Estimates for ideal, clean interfaces

V3Ge(111)/Ge(111) interface; ML-r2SCAN+rVV10 (remark: this method failed a lab check: work of separation); work of separation: 3.5 J/m²
Im-3m Ta(100) on Fm-3m NaI(100); ML-r2SCAN+rVV10 (remark: this method failed a lab check: work of separation); work of separation: 0.5 J/m²
C2/m CoGe(110) on C2/m TaAs2(20-1); ML-r2SCAN+rVV10; work of separation: 2.4 J/m²
P-62m Pd2Ge(10-10) on P4132 Mo3Al2C(100); ML-r2SCAN+rVV10; work of separation: 4 J/m²
Pt3Si(10-1)/La2Si2O7(011) interface; ML-r2SCAN+rVV10 (remark: this method failed a lab check: work of separation); work of separation: 1 J/m²
ScSe(100)/AlGaAs2(001) [zincblende (100)] interface; ML-r2SCAN+rVV10 (remark: this method failed a lab check: work of separation); work of separation: 1.2 J/m²
P3121 BeF2(10-10) on I-42d CuInS2(103); ML-r2SCAN+rVV10; work of separation: 0.9 J/m²
Pm-3m LuMg(110) on P6/mmm TaB2(10-12); ML-r2SCAN+rVV10; work of separation: 3.9 J/m²